# A fitted model's guesses for real and hypothetical materials (not calculations)

(100) monoclinic Ba2Zr3O8 surface (No. 12), from the bulk band edges / ML-HSE06 / ionization potential: 3.96 eV
amorphous Ge21Si52Te27 / ML-r²SCAN+rVV10 (remark: a learned potential made the glass) / density: 4.14 g/cm³
monoclinic BePO2N (No. 9) / ML-r2SCAN / estimated band gap: 6.67 eV
(110) tetragonal ordered Hg0.5Zn0.5Te surface (No. 122), from the bulk band edges / ML-r²SCAN+rVV10 / ionization potential: 5.18 eV
monoclinic Mg6ScGaWN8 (No. 11), at 300 K / ML-r2SCAN / isotopically pure lattice thermal conductivity: 11.7 W/(m K)
tetragonal CaAg2MnS4 (No. 119) / ML-r2SCAN / plasma frequency: 2.45 eV
(132) tetragonal Ba12V4O19 surface (No. 83) / ML-r2SCAN / work function: 1.98 eV
tetragonal ordered Ta0.5Nb0.5W2Mo (No. 115) / ML-r2SCAN / plasma frequency: 6.58 eV